## LaPd2F3 (P6/mmm)
ML-r2SCAN meta-GGA results
formation energy per atom: -2.4 eV per atom

## Sn (Fd-3m), dilute Cu solute
ML-r2SCAN meta-GGA results
heat of solution ΔH<sub>sol</sub> from the pure element: 1.3 eV